Properties predicted by machine learning for real and hypothetical materials (not simulated directly)

crystal; method; remark; electron barrier [eV]
InAs with an amorphous Ti₀.₉Lu₀.₁O₁.₉₅ overlayer; ML-r2SCAN with hybrid band edges; "a learned potential made the glass; this method failed a lab check"; 2.01
amorphous Ga0.8Hf0.2Se1.37N0.15 on Ga2AsSb; ML-r2SCAN with hybrid band edges; "a learned potential made the glass; this method failed a lab check"; 1.42
amorphous Si0.6Er0.4O1.8 on monolayer WS2; ML-r2SCAN with hybrid band edges; "a learned potential made the glass; this method failed a lab check; 4f levels left out"; 2.41
GaN with an amorphous Hf₀.₇Si₀.₃O₁.₇₁N₀.₁₉ overlayer; ML-r2SCAN with hybrid band edges; "a learned potential made the glass; this method failed a lab check"; 2.22
amorphous Sc0.6Si0.4O1.46N0.16 on InP; ML-r2SCAN with hybrid band edges; "a learned potential made the glass; this method failed a lab check"; 3.11
amorphous Dy0.9Sr0.1O1.45 on GaN; ML-r2SCAN with hybrid band edges; "a learned potential made the glass; this method failed a lab check; 4f levels left out"; 1.33
1L-WSe₂ with an amorphous Hf₀.₈Sr₀.₂O₁.₁N₀.₄₇ overlayer; ML-r2SCAN with hybrid band edges; "a learned potential made the glass; this method failed a lab check"; 2.10
amorphous Hf0.7Al0.3O1.85 on 3C-SiC; ML-r2SCAN with hybrid band edges; "a learned potential made the glass; this method failed a lab check"; 2.50
1L-WSe₂ with an amorphous Si₀.₉In₀.₁O₁.₉₅ overlayer; ML-r2SCAN with hybrid band edges; "a learned potential made the glass; this method failed a lab check"; 1.25
GaN with an amorphous Tb₂Mg₂O₅ overlayer; ML-r2SCAN with hybrid band edges; "a learned potential made the glass; this method failed a lab check; 4f levels left out"; 1.14
1L-WSe₂ with an amorphous Ta₀.₈Zr₀.₂O₂.₄ overlayer; ML-r2SCAN with hybrid band edges; "a learned potential made the glass; this method failed a lab check"; 0.36
4H-SiC with an amorphous Al₀.₅Hf₀.₅O₁.₀₇N₀.₄₆ overlayer; ML-r2SCAN with hybrid band edges; "a learned potential made the glass; this method failed a lab check"; 0.49
GaP with an amorphous Al₀.₆Be₀.₄O₁.₃ overlayer; ML-r2SCAN with hybrid band edges; "a learned potential made the glass; this method failed a lab check"; 2.14
1L-WS₂ with an amorphous Tb₂O₃ overlayer; ML-r2SCAN with hybrid band edges; "a learned potential made the glass; this method failed a lab check; 4f levels left out"; 2.91
Si with an amorphous La₀.₆Si₀.₄O₁.₇ overlayer; ML-r2SCAN with hybrid band edges; "a learned potential made the glass; this method failed a lab check"; 2.37
amorphous Al0.7Si0.3O1.65 on GaN; ML-r2SCAN with hybrid band edges; "a learned potential made the glass; this method failed a lab check"; 3.25
GaN with an amorphous Tb₀.₈Ti₀.₂O₁.₆ overlayer; ML-r2SCAN with hybrid band edges; "a learned potential made the glass; this method failed a lab check; 4f levels left out"; 1.42
4H-SiC with an amorphous P₀.₇Zr₀.₃O₂.₃₅ overlayer; ML-r2SCAN with hybrid band edges; "a learned potential made the glass; this method failed a lab check"; 3.14
GaN with an amorphous TbLaO₃ overlayer; ML-r2SCAN with hybrid band edges; "a learned potential made the glass; this method failed a lab check; 4f levels left out"; 1.52
4H-SiC with an amorphous ErNbO₄ overlayer; ML-r2SCAN with hybrid band edges; "a learned potential made the glass; this method failed a lab check; 4f levels left out"; -0.24
3C-SiC with an amorphous Dy₀.₉Al₀.₁O₁.₀₉N₀.₂₇ overlayer; ML-r2SCAN with hybrid band edges; "a learned potential made the glass; this method failed a lab check; 4f levels left out"; 2.09
amorphous Ca0.7Sc0.3O1.15 on GaN; ML-r2SCAN with hybrid band edges; "a learned potential made the glass; this method failed a lab check"; 1.36
InGaAs₂ with an amorphous Y₀.₆Sm₀.₄O₁.₅ overlayer; ML-r2SCAN with hybrid band edges; "a learned potential made the glass; this method failed a lab check; 4f levels left out"; 2.49
GaN with an amorphous Ga₀.₇Dy₀.₃O₁.₀₉N₀.₂₇ overlayer; ML-r2SCAN with hybrid band edges; "a learned potential made the glass; this method failed a lab check; 4f levels left out"; 0.57
Ge with an amorphous Ga₀.₈Tm₀.₂O₁.₅ overlayer; ML-r2SCAN with hybrid band edges; "a learned potential made the glass; this method failed a lab check; 4f levels left out"; 0.87
InAs with an amorphous Al₀.₅Ta₀.₅O₁.₇₁N₀.₁₉ overlayer; ML-r2SCAN with hybrid band edges; "a learned potential made the glass; this method failed a lab check"; 2.84
amorphous B0.8Ta0.2O1.7 on Si3Ge; ML-r2SCAN with hybrid band edges; "a learned potential made the glass; this method failed a lab check"; 1.85
amorphous Nb0.9Si0.1O2.45 on monolayer MoSe2; ML-r2SCAN with hybrid band edges; "a learned potential made the glass; this method failed a lab check"; -0.11
GaN with an amorphous Zr₀.₈Cd₀.₂O₁.₁N₀.₄₇ overlayer; ML-r2SCAN with hybrid band edges; "a learned potential made the glass; this method failed a lab check"; 0.55
Ga₂AsP with an amorphous Nd₀.₅Zr₀.₅O₁.₅N₀.₁₇ overlayer; ML-r2SCAN with hybrid band edges; "a learned potential made the glass; this method failed a lab check; 4f levels left out"; 1.27
Si with an amorphous Nb₀.₈N₀.₂O₂.₃ overlayer; ML-r2SCAN with hybrid band edges; "a learned potential made the glass; this method failed a lab check"; 0.14
1L-WSe₂ with an amorphous Si₂Ta₂O₉ overlayer; ML-r2SCAN with hybrid band edges; "a learned potential made the glass; this method failed a lab check"; 0.55